CaSnF6(01-12) covered by tantalum hemicarbide (0001) was studied in ML-r²SCAN+rVV10 with HSE06 band edges (remark: this method failed a lab check), where its electron barrier equals 0.90 eV.
thorium disulfide (001) covered by rhenium(0001) was studied in ML-r²SCAN+rVV10 with HSE06 band edges (remark: this method failed a lab check), where its electron barrier equals -0.03 eV.
Within ML-r²SCAN+rVV10 with HSE06 band edges, Pm-3m TiIr3(110) on P63/m Si3N4(10-10), fit 2 (remark: this method failed a lab check) is found to have an electron barrier of 3.66 eV.
yttrium dititanate (110) covered by dicobalt silicide (101), lattice match 2 was studied in ML-r²SCAN+rVV10 with HSE06 band edges (remark: this method failed a lab check), where its electron barrier equals 0.82 eV.
cadmium chloride (0001) covered by titanium ditelluride (0001) was studied in ML-r²SCAN+rVV10 with HSE06 band edges (remark: this method failed a lab check), where its electron barrier equals 1.03 eV.
YNiBi(100) covered by palladium(111) was studied in ML-r²SCAN+rVV10 with HSE06 band edges (remark: this method failed a lab check), where its electron barrier equals 0.23 eV.
barium telluride (100) covered by LaZn(100) was studied in ML-r²SCAN+rVV10 with HSE06 band edges (remark: this method failed a lab check), where its electron barrier equals 0.26 eV.
copper aluminum disulfide (101) covered by NbIr(101) was studied in ML-r²SCAN+rVV10 with HSE06 band edges (remark: this method failed a lab check), where its electron barrier equals 1.60 eV.
trigonal silica(01-11) covered by niobium arsenide (001) was studied in ML-r²SCAN+rVV10 with HSE06 band edges (remark: this method failed a lab check), where its electron barrier equals 2.69 eV.
cobalt aluminate (110) covered by nickel arsenide (10-11), lattice match 2 was studied in ML-r²SCAN+rVV10 with HSE06 band edges (remark: this method failed a lab check), where its electron barrier equals 2.89 eV.
magnesium oxide (100) covered by iridium oxide (100) was studied in ML-r²SCAN+rVV10 with HSE06 band edges (remark: this method failed a lab check), where its electron barrier equals 4.13 eV.
Fm-3m Pd(111) on Fm-3m PrN(100) was studied in ML-r²SCAN+rVV10 with HSE06 band edges (remark: this method failed a lab check; 4f levels left out), where its electron barrier equals -0.12 eV.
tellurium(10-10) covered by iridium(111) was studied in ML-r²SCAN+rVV10 with HSE06 band edges (remark: this method failed a lab check), where its electron barrier equals 0.25 eV.
Within ML-r²SCAN+rVV10 with HSE06 band edges, silver selenate (111) covered by diplatinum silicide (100) (remark: this method failed a lab check) is found to have an electron barrier of 0.51 eV.
hexagonal molybdenum ditelluride (0001) covered by iron palladium (101) was studied in ML-r²SCAN+rVV10 with HSE06 band edges (remark: this method failed a lab check), where its electron barrier equals 0.37 eV.
Ge4As2Te7(0001) covered by VTc(110) was studied in ML-r²SCAN+rVV10 with HSE06 band edges (remark: this method failed a lab check), where its electron barrier equals 0.04 eV.
Within ML-r²SCAN+rVV10 with HSE06 band edges, indium monosulfide (010) covered by tantalum(110) (remark: this method failed a lab check) is found to have an electron barrier of 0.71 eV.
Within ML-r²SCAN+rVV10 with HSE06 band edges, disilicon dinitride oxide (010) covered by indium bismuthide (001) (remark: this method failed a lab check) is found to have an electron barrier of 4.46 eV.
zinc tin antimonide (101) covered by ScRh3(110) was studied in ML-r²SCAN+rVV10 with HSE06 band edges (remark: this method failed a lab check), where its electron barrier equals 0.41 eV.
Within ML-r²SCAN+rVV10 with HSE06 band edges, rhombohedral molybdenum disulfide (0001) covered by technetium(0001) (remark: this method failed a lab check) is found to have an electron barrier of 0.56 eV.
hafnium triselenide (001) covered by gallium(111) was studied in ML-r²SCAN+rVV10 with HSE06 band edges (remark: this method failed a lab check), where its electron barrier equals 0.24 eV.
Within ML-r²SCAN+rVV10 with HSE06 band edges, cubic carbon(111) covered by Ti2AlC(0001) (remark: this method failed a lab check) is found to have an electron barrier of 4.33 eV.
P6422 TaSi2(0001) on P42/mnm ZnF2(110) was studied in ML-r²SCAN+rVV10 with HSE06 band edges (remark: this method failed a lab check), where its electron barrier equals 1.16 eV.
Within ML-r²SCAN+rVV10 with HSE06 band edges, K2HgO2(101) covered by dysprosium(10-10), lattice match 3 (remark: this method failed a lab check; 4f levels left out) is found to have an electron barrier of 0.40 eV.
Within ML-r²SCAN+rVV10 with HSE06 band edges, Fm-3m Pd(100) on Fm-3m Cs2ZrCl6(100) (remark: this method failed a lab check) is found to have an electron barrier of 1.55 eV.
Within ML-r²SCAN+rVV10 with HSE06 band edges, V2MoO8(010) covered by titanium nitride (100) (remark: this method failed a lab check) is found to have an electron barrier of -0.11 eV.
Fm-3m Pt(111) on R-3 La4Ti3O12(10-14) was studied in ML-r²SCAN+rVV10 with HSE06 band edges (remark: this method failed a lab check), where its electron barrier equals 1.89 eV.
Within ML-r²SCAN+rVV10 with HSE06 band edges, aluminum phosphide (110) covered by δ-NbN(100) (remark: this method failed a lab check) is found to have an electron barrier of 0.86 eV.
Im-3m Mo(111) on R-3m Cs2O(0001) was studied in ML-r²SCAN+rVV10 with HSE06 band edges (remark: this method failed a lab check), where its electron barrier equals 1.59 eV.
Pm-3m TiTc(100) on Fm-3m ZrO2(111) was studied in ML-r²SCAN+rVV10 with HSE06 band edges (remark: this method failed a lab check), where its electron barrier equals 1.21 eV.
BaAu2O4(110) covered by terbium arsenide (100) was studied in ML-r²SCAN+rVV10 with HSE06 band edges (remark: this method failed a lab check; 4f levels left out), where its electron barrier equals 0.98 eV.
Within ML-r²SCAN+rVV10 with HSE06 band edges, C2/m CuAl(10-1) on C2/c Al2Ge2O7(100) (remark: this method failed a lab check) is found to have an electron barrier of 1.54 eV.